Estimates from a network trained on simulations for materials that may not exist (not first-principles results)

ML-r²SCAN+rVV10 with HSE06 band edges run on wurtz-stannite Cu2CdSiS4(010)/cubic SiC2N4(111) heterojunction finished: valence band offset of Cu2CdSiS4 with respect to SiC2N4 = 1.3 eV
ML-r²SCAN run on magnesium hafnium selenide Mg6HfSe8 (P2_1), at 300 K finished: k_L (no isotope scattering) = 2.5 W/m-K
ML-r²SCAN run on Ca4MgGe2N6 (Fddd) (remark: without LO-TO splitting) finished: highest Γ-point phonon frequency = 763 1/cm
ML-r²SCAN run on (02-27) F1 Li2 O3 P1 surface (R-3) finished: E_vac − E_VBM = 7.1 eV
ML-r²SCAN run on Mo3 N8 Ta8 Ti1 W3 Zr1 (Amm2) finished: room-temperature resistivity = 21 μΩ cm
ML-r²SCAN run on (30-31) B1 P3 Sr3 surface (P6_3/m) finished: E_vac − E_VBM = 3.6 eV
ML-r²SCAN+rVV10 with HSE06 band edges run on Au(100)–HfSe2 monolayer interface (remark: this method failed a lab check) finished: n-type SBH = 0.3 eV
ML-r²SCAN run on thallium silver bismuth fluoride TlAgBiF6 (Cmmm) finished: estimated VBM–CBM gap = 0.8 eV